Estimates for ideal, clean interfaces

Within ML-r²SCAN+rVV10, Pm-3m LaMg(100) with a Fm-3m GdSb(100) overlayer is found to have a W_sep of 1.9 J m⁻².
Within ML-r²SCAN+rVV10, Pna21 CdP2(100) with a Fm-3m LiI(100) overlayer is found to have a W_sep of 0.3 J m⁻².
Within ML-r²SCAN+rVV10, Cmcm ZrSi2(010) with a Pm-3m ErMg(110) overlayer is found to have a W_sep of 3.2 J m⁻².
P-31m Li2ZrF6(10-11) with a P-3m1 Tm2O2S(0001) overlayer was studied in ML-r²SCAN+rVV10, where its W_sep equals 0.7 J m⁻².
P-62m Pd2Si(11-21) on P63/mmc TaS2(0001) was studied in ML-r²SCAN+rVV10, where its W_sep equals 1.2 J m⁻².
Within ML-r²SCAN+rVV10, P6/mmm TiB2(0001) with a P63/mmc Ti2GaN(0001) overlayer is found to have a W_sep of 8.4 J m⁻².
P63/mmc Ti(10-10) with an I4/mcm Fe2B(211) overlayer was studied in ML-r²SCAN+rVV10, where its W_sep equals 5.2 J m⁻².
Within ML-r²SCAN+rVV10, Fm-3m Rh2P(110) with an Im-3m Li(110) overlayer is found to have a W_sep of 2.6 J m⁻².
Fm-3m YSe(100) on F-43m GaAs(100) was studied in ML-r²SCAN+rVV10 (remark: this method failed a lab check: work of separation), where its W_sep equals 1.1 J m⁻².
Within ML-r²SCAN+rVV10, Fd-3m MgAl2O4(100) with a P42/n Zr3Ge(100) overlayer (remark: this method failed a lab check: work of separation) is found to have a W_sep of 2.6 J m⁻².
La(001) on top of Al2O3(0001) (corundum type) was studied in ML-r²SCAN+rVV10 (remark: this method failed a lab check: a work of adhesion's change between two substrates), where its W_sep equals 1.8 J m⁻².
Within ML-r²SCAN+rVV10, I4/mmm Y2BiO2(101) with a P4/mmm PdHg(101) overlayer is found to have a W_sep of 1.1 J m⁻².
Within ML-r²SCAN+rVV10, P4/mmm CuAu(101) with a Fd-3m TiW(100) [bcc (100)] overlayer is found to have a W_sep of 3.5 J m⁻².
Pm-3m VTc(111) with a P21/m Pt6Si5(001) overlayer was studied in ML-r²SCAN+rVV10, where its W_sep equals 5 J m⁻².
C2/m TaSb2(20-1) on Fm-3m PbS(110) was studied in ML-r²SCAN+rVV10 (remark: this method failed a lab check: work of separation), where its W_sep equals 0.6 J m⁻².
Within ML-r²SCAN+rVV10, P-3m1 TiSe2(0001) on R-3m Bi2Te2S(0001) (remark: this method failed a lab check: work of separation) is found to have a W_sep of 0.3 J m⁻².
P-3m1 Ta2C(01-11) with a Pm-3m ErMg(100) overlayer was studied in ML-r²SCAN+rVV10, where its W_sep equals 2.9 J m⁻².
Within ML-r²SCAN+rVV10, Cmcm HfGe2(010) on Pnma HfSi(110) is found to have a W_sep of 2.6 J m⁻².
P4/mbm Mo3B2(110) with a Fm-3m Ir(111) overlayer was studied in ML-r²SCAN+rVV10, where its W_sep equals 5.9 J m⁻².
Within ML-r²SCAN+rVV10, P63/mmc Ti2AlN(10-10) with a P6/mmm BaAg5(10-10) overlayer is found to have a W_sep of 1.5 J m⁻².
P63/mmc Cd(0001) on I4/mmm Pt2Si(101) was studied in ML-r²SCAN+rVV10, where its W_sep equals 2.1 J m⁻².
P-62m CaAgAs(10-10) on P3221 CaIr2P2(10-10) was studied in ML-r²SCAN+rVV10, where its W_sep equals 1.9 J m⁻².
Hf(0001) on top of ilmenite-type ZnTiO3(10−14) was studied in ML-r²SCAN+rVV10 (remark: this method failed a lab check: a work of adhesion's change between two substrates), where its W_sep equals 2.9 J m⁻².
Within ML-r²SCAN+rVV10, Ima2 Ca2Al2O5(010) with a Fm-3m DyH2(110) overlayer (remark: this method failed a lab check: work of separation) is found to have a W_sep of 1.7 J m⁻².
Within ML-r²SCAN+rVV10, Fm-3m LiBr(110) with a Pm-3m NbO(100) overlayer (remark: this method failed a lab check: work of separation) is found to have a W_sep of 0.7 J m⁻².
R3m BaTiO3(11-20) with a R-3m LiPb(11-20) overlayer was studied in ML-r²SCAN+rVV10 (remark: this method failed a lab check: work of separation), where its W_sep equals 0.8 J m⁻².
R-3m Sr2NI(0001) with a R-3m MoB2(01-12) overlayer was studied in ML-r²SCAN+rVV10 (remark: this method failed a lab check: work of separation), where its W_sep equals 0.6 J m⁻².
Within ML-r²SCAN+rVV10, La(111) on top of wurtzite-type AlN(10−10) (remark: this method failed its lab check) is found to have a W_sep of 2.4 J m⁻².
Ccce AuSn4(110) with a Pnnm Ti2Se(110) overlayer was studied in ML-r²SCAN+rVV10, where its W_sep equals 2.6 J m⁻².
Within ML-r²SCAN+rVV10, Pm-3m CsCl(110) with a C2/m AlWO4(20-1) overlayer is found to have a W_sep of 0.3 J m⁻².
Within ML-r²SCAN+rVV10, Fd-3m HfW2(100) with a Pm-3m NbO(100) overlayer is found to have a W_sep of 4.2 J m⁻².
Within ML-r²SCAN+rVV10, Pm-3m LuPd(110) on I4/mmm In(001) is found to have a W_sep of 2 J m⁻².